Neural-network predictions for possibly hypothetical materials

Ca2 N4 Nb1 Ti1 (space group P2/m) by ML-r2SCAN -> shear modulus G 151 GPa